- V₂Rh₅Pt (space group Pbam): ML-DFT-r2SCAN reflectivity at the bottom of the spectral dip 69 %
- La₅Sn₂Se₂ (space group Cmce): ML-r2SCAN+rVV10 reflectivity at the bottom of the spectral dip 34 %
- Ba₃Pt₂In₃ (space group Cmcm): ML-DFT-r2SCAN reflectivity at the bottom of the spectral dip 40 %
- La₂Y₃In (space group Cmmm): ML-DFT-r2SCAN reflectivity at the bottom of the spectral dip 54 %
- Mn₄C₂SbTe (space group P6̄m2): ML-DFT-r2SCAN reflectivity at the bottom of the spectral dip 42 %
- CaGa₆Pd₂ (space group Immm): ML-DFT-r2SCAN reflectivity at the bottom of the spectral dip 59 %
- ErAuGe (space group P6₃mc): ML-DFT-r2SCAN reflectivity at the bottom of the spectral dip 50 %
- Mn₃Ir (space group Immm): ML-DFT-r2SCAN reflectivity at the bottom of the spectral dip 52 %
- Ca₂CoRuGe₂ (space group P4̄m2): ML-DFT-r2SCAN reflectivity at the bottom of the spectral dip 36 %
- BaPtAs (space group P-6m2): ML-r2SCAN+rVV10 reflectivity at the bottom of the spectral dip 23 %
- Y₂AgSi₃ (space group Fmmm): ML-DFT-r2SCAN reflectivity at the bottom of the spectral dip 43 %
- SiP₇ (space group P4̄3m): ML-DFT-r2SCAN reflectivity at the bottom of the spectral dip 30 %
- GaCr₅ (space group Cmmm): ML-DFT-r2SCAN reflectivity at the bottom of the spectral dip 48 %
- Ba₈CuN₂ (space group C2/m): ML-r2SCAN+rVV10 reflectivity at the bottom of the spectral dip 28 %
- Sr₁₂In₇Ir₄Au₂ (space group P3m1): ML-DFT-r2SCAN reflectivity at the bottom of the spectral dip 43 %
- Ga₂Ni₄SnPd₅Au₄ (space group R3m): ML-DFT-r2SCAN reflectivity at the bottom of the spectral dip 50 %
- Ag₂ErGa (space group P4/mmm): ML-DFT-r2SCAN reflectivity at the bottom of the spectral dip 52 %
- Co₂IrGa (space group F4̄3m): ML-DFT-r2SCAN reflectivity at the bottom of the spectral dip 47 %
- Ra2Pt4AgGa3 (space group P-4m2): ML-DFT-r2SCAN reflectivity at the bottom of the spectral dip 41 %
- Sc₁₈Ga₃S₄N₂O₉ (space group I4/mmm): ML-DFT-r2SCAN reflectivity at the bottom of the spectral dip 34 %
- ZnAlSi₂ (space group P31m): ML-DFT-r2SCAN reflectivity at the bottom of the spectral dip 42 %
- CaScTa₂ (space group I4̄): ML-DFT-r2SCAN reflectivity at the bottom of the spectral dip 47 %
- GaAuSb₂ (space group P4/nmm): ML-DFT-r2SCAN reflectivity at the bottom of the spectral dip 67 %
- Sc₆GeTe₃S₂ (space group C2/m): ML-DFT-r2SCAN reflectivity at the bottom of the spectral dip 30 %
- YPd₇Te₂ (space group I4/mmm): ML-DFT-r2SCAN reflectivity at the bottom of the spectral dip 47 %
- Nb₃VRu₄ (space group R3̄m): ML-DFT-r2SCAN reflectivity at the bottom of the spectral dip 57 %
- Sr₂Sn₃Os₂Rh₃ (space group Immm): ML-DFT-r2SCAN reflectivity at the bottom of the spectral dip 47 %
- CaGaTeO₅ (space group C2/c): ML-DFT-r2SCAN reflectivity at the bottom of the spectral dip 4 %
- Ti₃LiC (space group Pm3̄m): ML-DFT-r2SCAN reflectivity at the bottom of the spectral dip 43 %
- CuIn₃ (space group P6₃/mmc): ML-DFT-r2SCAN reflectivity at the bottom of the spectral dip 81 %
- Sc₂Au₂Ga₁₅ (space group R3̄m): ML-DFT-r2SCAN reflectivity at the bottom of the spectral dip 69 %
- Ba₃LaZn₄ (space group P4/mmm): ML-DFT-r2SCAN reflectivity at the bottom of the spectral dip 55 %